formula & space group & theory & bulk modulus [GPa] \\
\hline
In5RuY3 & P-62m, No. 189 & ML-DFT (r2SCAN) & 78 \\
Zr11P4S24 & C2/m & ML-r²SCAN+rVV10 & 37.7 \\
Sr3Si6O12N2 & Cm, No. 8 & ML-DFT (r2SCAN) & 85 \\
ScAuTe3 & Pnma, No. 62 & ML-r²SCAN+rVV10 & 32.3 \\